Task: estimate the ML-HSE06+SOC result for the InxGa1−xAs (x = 0.6875)/Cd0.1875Mg0.8125S0.4375Se0.5625 heterojunction, pseudomorphic on InP(001) (remark: this method failed a lab check).
Answer: valence band offset ΔEv (positive if lower in Cd0.1875Mg0.8125S0.4375Se0.5625) 1.77 eV

Task: estimate the ML-HSE06+SOC result for In0.1875Ga0.8125As/Hg0.1875Zn0.5625Mg0.25S on In0.8125Al0.1875P(001) (remark: this method failed a lab check).
Answer: valence band offset ΔEv (positive if lower in Hg0.1875Zn0.5625Mg0.25S) 1.29 eV

Task: estimate the ML-HSE06+SOC result for the InxGa1−xAs (x = 0.5625)/In0.0625Al0.625Ga0.3125As0.875Sb0.125 heterojunction, pseudomorphic on In0.75Al0.25As(001) (remark: this method failed a lab check).
Answer: valence band offset ΔEv (positive if lower in In0.0625Al0.625Ga0.3125As0.875Sb0.125) 0.05 eV

Task: estimate the ML-HSE06+SOC result for Si0.78125Ge0.125Sn0.09375/Si0.75Sn0.25 on Si0.90625Ge0.09375(001) (remark: this method failed a lab check).
Answer: valence band offset ΔEv (positive if lower in Si0.75Sn0.25) -0.17 eV

Task: estimate the ML-HSE06+SOC result for the Si1−xGex (x = 0.1875)/HgxZn1−xSe (x = 0.125) heterojunction, pseudomorphic on Ge(110) (remark: this method failed a lab check).
Answer: valence band offset ΔEv (positive if lower in Hg0.125Zn0.875Se) 0.78 eV

Task: estimate the ML-HSE06+SOC result for In0.4375Ga0.5625As/GaAs0.5625Sb0.4375 on AlAs(001) (remark: this method failed a lab check).
Answer: valence band offset ΔEv (positive if lower in GaAs0.5625Sb0.4375) -0.42 eV

Task: estimate the ML-HSE06+SOC result for the AlxGa1−xAs (x = 0.75)/ZnS1−xSex (x = 0.625) heterojunction, pseudomorphic on GaAs(110) (remark: this method failed a lab check).
Answer: valence band offset ΔEv (positive if lower in ZnS0.375Se0.625) 0.79 eV

Task: estimate the ML-HSE06+SOC result for the ZnxCd1−xSe (x = 0.375)/AlxGa1−xAs (x = 0.6875) heterojunction, pseudomorphic on In0.3Ga0.7As(001) (remark: this method failed a lab check).
Answer: valence band offset ΔEv (positive if lower in Al0.6875Ga0.3125As) -0.55 eV

Q: What does ML-HSE06+SOC give for Al0.0625Ga0.9375As0.3125P0.6875/In0.1875Al0.75Ga0.0625P on GaAs(001) (remark: this method failed a lab check)?
A: The valence band offset ΔEv (positive if lower in In0.1875Al0.75Ga0.0625P) is 0.59 eV.

Q: What does ML-HSE06+SOC give for the GaAs1−xPx (x = 0.375)/In0.4375Al0.5625As0.5P0.5 heterojunction, pseudomorphic on GaAs(001) (remark: this method failed a lab check)?
A: The valence band offset ΔEv (positive if lower in In0.4375Al0.5625As0.5P0.5) is 0.35 eV.

Task: estimate the ML-HSE06+SOC result for the AlSb/InxAl1−xSb (x = 0.4375) heterojunction, pseudomorphic on InAs(001) (remark: this method failed a lab check).
Answer: valence band offset ΔEv (positive if lower in In0.4375Al0.5625Sb) -0.32 eV

Q: What does ML-HSE06+SOC give for the InxGa1−xSb (x = 0.3125)/InSb heterojunction, pseudomorphic on Al0.9375Ga0.0625As0.4375Sb0.5625(001) (remark: this method failed a lab check)?
A: The valence band offset ΔEv (positive if lower in InSb) is -0.19 eV.

Task: estimate the ML-HSE06+SOC result for the In0.5625Ga0.4375As0.5625Sb0.4375/GaSb heterojunction, pseudomorphic on In0.5625Ga0.4375P(110) (remark: this method failed a lab check).
Answer: valence band offset ΔEv (positive if lower in GaSb) -0.31 eV

Q: What does ML-HSE06+SOC give for the AlAs0.1875P0.5Sb0.3125/AlAs1−xPx (x = 0.6875) heterojunction, pseudomorphic on In0.125Al0.875As(001) (remark: this method failed a lab check)?
A: The valence band offset ΔEv (positive if lower in AlAs0.3125P0.6875) is 0.51 eV.

Task: estimate the ML-HSE06+SOC result for the Si1−xGex (x = 0.75)/GaAs heterojunction, pseudomorphic on GaAs(001) (remark: this method failed a lab check).
Answer: valence band offset ΔEv (positive if lower in GaAs) 0.38 eV

Task: estimate the ML-HSE06+SOC result for In0.5625Ga0.4375As/GaAs0.5Sb0.5 on InP(001) (remark: this method failed a lab check).
Answer: valence band offset ΔEv (positive if lower in GaAs0.5Sb0.5) -0.36 eV